TaN (10-11) (P-6m2)/monoclinic GeS2 (001) by ML-r²SCAN+rVV10 (remark: this method failed a lab check) → ideal work of separation (W_sep) 3.10 J/m^2
ZrBe2GaCu2 (P-62m) by ML-DFT (r2SCAN) → intraband plasma frequency 4.13 eV
Rb2CdHfSe4 (I-42m) by ML-hybrid DFT (HSE06) → ε∞ 4.45
Ca(SCN)2·4H2O (P3_221) by ML-DFT (r2SCAN) → ε∞ 2.64
cubic ScPd3 (100) contact on PbFCl-type BaHCl (001) by ML-r²SCAN+rVV10 with HSE06 band edges (remark: this method failed a lab check) → n-type Schottky barrier 1.67 eV
Ba4Sc6O12Se (I-43m) by ML-hybrid DFT (HSE06) → total (electronic + ionic) dielectric constant 17.2
LaMoON2 (P2_1/c), (001) face by ML-DFT (PBEsol) → surface energy σ 1.39 J/m^2
ZrCo12B6 (R-3m), (01-18) face by ML-DFT (r2SCAN) → surface energy σ 2.76 J/m^2
VN (100) contact to 1L-WS2 by ML-r²SCAN+rVV10 with HSE06 band edges (remark: this method failed a lab check) → n-type Schottky barrier 0.30 eV
Cr2PtC (R3m) by ML-DFT (r2SCAN) → K0 196 GPa
Sr3V4As2O18 (P2_1/m) by ML-DFT (r2SCAN) → electronic part of the relative permittivity at the r²SCAN level 3.65
Pb4Ti2Sb2O13 (C2221), (011) surface by ML-DFT (r2SCAN) → surface energy σ 0.91 J/m^2